Estimated by a model fitted to DFT

Formula & Space group & Case & Method & Migration barrier [eV] \\
\hline
zinc-blende gallium(III) arsenide & - & iodine interstitial migration, charge state +1 & estimated HSE06 & 1.24 \\
wurtzite zinc(II) oxide & - & titanium interstitial migration, charge state +4 & surrogate r2SCAN & 1.47 \\
monoclinic hafnia & - & gold interstitial migration, charge state +1 & ML-predicted r2SCAN & 2.41 \\
3C-silicon carbide & - & chromium interstitial migration, charge state 0 & ML-predicted r2SCAN & 2.49 \\
bixbyite scandia & - & cobalt interstitial migration, charge state +1 & surrogate HSE06 & 1.3 \\
Ge & Fd-3m & Ag migration by the vacancy mechanism, diamond-cubic, on Ge's site, paired with a vacancy of Ge, charge +1 & surrogate HSE06 & 0.98 \\
YOF & R-3m & Si migration by the interstitial mechanism, rhombohedral, charge 0 & ML-r2SCAN & 1.74 \\
θ-aluminum oxide & - & rhenium interstitial migration, charge state +1 & ML-predicted r2SCAN & 1.19 \\
diamond-cubic silicon & - & migration of the Na_Si–V_Si pair, charge state +1 & ML-r2SCAN & 2.01 \\
wurtzite beryllia & - & antimony interstitial migration, charge state -1 & surrogate r2SCAN & 1.29 \\
fluorite-type calcium fluoride & - & migration of the Mo_Ca–V_Ca pair, charge state -1 & ML-estimated r2SCAN & 2.84 \\